Surrogate-model predictions

An extra F atom between lattice sites immediately neighbouring the Ga_i defect in wurtzite GaN in P63mc was studied in ML-HSE06 (remark: shallow levels aren't counted), where its +2/0 level relative to the VBM equals 2.57 eV.